Crystal, Space group, Case, Functional, Remark, Result
Si4Sb4Te3Se8, P-3m1, -, ML-r²SCAN+rVV10, -, bulk modulus K 31.4 GPa
Fd-3m TiW(100) [bcc (100)]/F-43m InSb(110) interface, -, -, ML-r²SCAN+rVV10, this method failed a lab check, work of separation 2.35 J/m2
amorphous 47TiO2·32SnO2·21HfO2, -, -, ML-r2SCAN, a learned potential made the glass, total dielectric constant (electronic + ionic) 20.5
C6H3Cl2OTl, P21/c, -, ML-HSE06, -, estimated band gap 3.65 eV
Y3Hf2Ti3O8, Pm-3m, -, ML-r2SCAN, -, ρ(300 K) 74 micro-ohm cm
AlSc6O3, P63/mmc, (0001) surface, ML-r2SCAN, -, work function 3.94 eV
GaSnO2F, P4mm, -, ML-r²SCAN+rVV10, -, hole effective mass 1.19 m_e
Al2GaAs2PO12, P2/c, -, ML-HSE06, -, estimated band gap 5.29 eV
TbZnCu5Rh2, P-6m2, (0001) surface, an ML model of the study of adsorption in HSE06 (starting from r²SCAN's structures), -, adsorption energy E_ads of H at the HSE06 level -0.74 eV
K2SnTe4O14, Cc, -, ML-r2SCAN, -, estimated band gap 2.07 eV
Ca2La3In20Pt5, Cmcm, (010) surface, an ML model of the study of adsorption in HSE06+D4 (starting from r²SCAN's structures), -, energy of adsorption of hydrogen from D4-corrected HSE06 -0.27 eV
TiPtGe, Pnma, (110) surface, an ML model of the study of adsorption in HSE06+D4 (starting from r²SCAN's structures), -, energy of adsorption of hydrogen from D4-corrected HSE06 -0.71 eV
Np2Te3, Fddd, -, ML-r²SCAN+rVV10, -, ΔHf -1.34 eV per atom
RbLi2Sc3O6, P63/mmc, -, ML-r²SCAN+rVV10, -, modulus of rigidity 69 GPa
Pt3Pd2Ge4, C2/m, (100) surface, ML-r2SCAN, -, work function 4.79 eV
PbAl2Sb2O7, R32, -, ML-r2SCAN, -, εs 10.7
Mn2Ir6B, Fm-3m, "Mn diffusion via vacancies, path: the easiest", ML-r²SCAN on a learned potential's paths, -, diffusion barrier 2.48 eV
LuSc2Ge3, P6/mmm, -, ML-r2SCAN, -, modulus of rigidity 55 GPa
CaLaSn6, I4/mmm, -, ML-r2SCAN, -, ρ(300 K) 36.7 micro-ohm cm
Tl(0001) deposited on γ-LiAlO2-structured LiAlO2(100), -, -, ML-r²SCAN+rVV10 with HSE06 band edges, -, φBn 2.02 eV
Zr2TaMn6FeRu4, F-43m, -, ML-r2SCAN, -, bulk modulus K 150 GPa
Ba8As2S5, P21/c, -, ML-r2SCAN, -, ΔHf -2.05 eV per atom
Sr2LaSb3O11, Pn-3, -, ML-HSE06, -, high-frequency dielectric constant ε∞ 3.62
Cs4Rb2Ti3Se3S6, Pnma, -, ML-r²SCAN+rVV10, -, electron band mass 4.1 m_e